These calculated values have been blurred a little, so none is exact.

In approximate r²SCAN, the transition level above valence band (0/-1) associated with Cl on C's site in 4H-SiC (P63mc) is about 2.78 eV.
In this work, the transition level above valence band (+2/+1) for the complex formed by a native N interstitial and a B-on-Al substitution (N_i–B_Al) in wurtzite AlN at the approximate r²SCAN level is about 0.49 eV.
The short answer is that the approximate r²SCAN transition level above valence band (+3/+1) for the complex formed by a native Ga interstitial and an In-on-Ga substitution (Ga_i–In_Ga) in wurtzite GaN (P6_3mc) is about 0.95 eV.
Our approximate HSE06 estimate of the transition level above valence band (+2/0) for N on O's site next to interstitial Ga in β-Ga2O3 (C2/m) is 4.12 eV.
The approximate PBE0 value of the transition level above valence band (+2/+1) for a S-on-O substitution (S_O) in α-quartz SiO2 (P3_221) (remark: S_O(+2) may not be converged; the host may rearrange around S_O(+2)) is 0.1 eV.
Approximate HSE06 predicts the transition level above valence band (-2/-3) for the complex formed by a Li-on-Ga substitution and a Cd-on-Ga substitution (Li_Ga–Cd_Ga) in hexagonal GaN to be about 1.93 eV.
If you need the transition level above valence band (+1/0) for a Zn-on-Y substitution (Zn_Y) in cubic Y2O3 (remark: the host may rearrange around Zn_Y(+1)), approximate r²SCAN gives 0.47 eV.
The transition level above valence band (0/-1) obtained with approximate PBE0 for the complex formed by a Be-on-Ga substitution and an Al-on-Ga substitution (Be_Ga–Al_Ga) in monoclinic Ga2O3 is 1.72 eV.
For the transition level above valence band (0/-1) of the complex formed by an As monovacancy and a Si-on-Al substitution (V_As–Si_Al) in zinc-blende AlAs (remark: Si_Al–v_As can rearrange into a lower defect), approximate HSE06 yields about 1.80 eV.
What does approximate HSE06 give for the transition level above valence band (+1/0) of the complex formed by a native C interstitial and an As-on-Si substitution (C_i–As_Si) in 4H-SiC? about 1.50 eV.
We report the approximate HSE06 transition level above valence band (-3/-4) for the complex formed by a Ti-on-Hf substitution and a Si-on-Hf substitution (Ti_Hf–Si_Hf) in ferroelectric orthorhombic HfO2 (remark: Si_Hf–Ti_Hf(-4) may not be converged) as 6.0 eV.
Applied to the complex formed by an Y-on-Zr substitution and a C-on-O substitution (Y_Zr–C_O) in monoclinic ZrO2 (P2_1/c), approximate PBE0 gives the transition level above valence band (-1/-3) as 4.16 eV.
In the case of F on O's site next to Li on Zn's site in InGaZnO4 (P2/m, an ordered alloy), the transition level above valence band (+1/0) from approximate PBE0 is 0.50 eV.
